Machine-learning estimates, not calculations

crystal & space group & case & theory & remark & result \\
\hline
theta-Al$_{2}$O$_{3}$ & C2/m & complex of a Cu atom occupying an Al lattice site and a Cu atom occupying an Al lattice site (CuAl–CuAl) & estimated HSE06 & - & binding energy (positive if they attract) (Cu_Al(-2) + Cu_Al(-1) → Cu_Al–Cu_Al(-3)) -0.49 eV \\
monoclinic ZrO$_{2}$ & - & diffusion of interstitial Mn, net charge +4 & surrogate r²SCAN & - & migration barrier 2.49 eV \\
ZnSe & - & complex of a Li atom occupying a Zn lattice site and a Sn atom occupying a Zn lattice site (LiZn–SnZn) & ML-predicted HSE06 & - & binding energy (positive if they attract) (Fermi level at the valence band's top) 0.8 eV \\
anatase TiO$_{2}$ & - & diffusion of interstitial Te, net charge +4 & ML-HSE06 & - & migration barrier 1.72 eV \\
4H-SiC & P63mc & Cl on Si's site next to Ti on Si's site & estimated HSE06 & - & binding energy (positive if they attract) (Cl_Si(-1) + Ti_Si(-1) → Cl_Si–Ti_Si(-2)) 0.65 eV \\
rhombohedral LaAlO$_{3}$ & - & complex of a S atom occupying an O lattice site and a Sr atom occupying an Al lattice site (SO–SrAl) & ML-predicted HSE06 & shallow levels aren't counted & transition level below conduction band (+5/+3) 4.28 eV \\
bulk 2H-MoS$_{2}$ & - & diffusion of interstitial Ta, triply positive & estimated HSE06 & - & migration barrier 1.48 eV \\
wurtzite ZnO & P63mc & vacancy of O next to interstitial Li & ML-HSE06 & - & binding energy (positive if they attract) (v_O(0) + Li_i(+1) → v_O–Li_i(+1)) 0.1 eV \\
Si & - & complex of a substitutional Ag impurity and the Mn interstitial ($\mathrm{Ag_{Si}}$–$\mathrm{Mn_{i}}$) & estimated HSE06 & - & binding energy (positive if they attract) (Ag_Si(-1) + Mn_i(+1) → Ag_Si–Mn_i(0)) 1.86 eV \\
Pt & - & Br–vacancy pair moving on the Pt sublattice & ML-predicted r²SCAN & - & migration barrier 0.89 eV \\
AlN & - & complex of a Li atom occupying an Al lattice site and the C interstitial ($\mathrm{Li_{Al}}$–$\mathrm{C_{i}}$) & ML-HSE06 & shallow levels aren't counted & transition level below conduction band (-1/-2) 1.86 eV \\
tetragonal HfSiO$_{4}$ & I4$_{1}$/amd & complex of a Be atom occupying a Hf lattice site and an O-site vacancy (BeHf–VO) & ML-HSE06 & - & binding energy (positive if they attract) (between neutral defects) 7.02 eV \\